Machine-learning estimates, not calculations

* cubic boron nitride, Ga–Mo defect pair (Ga_B–Mo_B): ML-estimated HSE06 binding energy (energy released on pairing) for Ga_B× + Mo_B••• -> (Ga_B–Mo_B)••• 0.03 eV
* Si2N2O [Cmc21], Ga on Si's site next to a vacancy of Si: ML-HSE06 (remark: shallow levels aren't counted) (-4/-3) CTL below the CBM 2.25 eV
* tetragonal germanium(IV) oxide [P42/mnm], Cr_i migration, rutile, charge state +1: estimated r2SCAN migration barrier 0.58 eV
* HfO2 [P21/c], Fe migration by the vacancy mechanism, monoclinic, on Hf's site, paired with a vacancy of Hf, charge -3: surrogate r2SCAN migration barrier 3.06 eV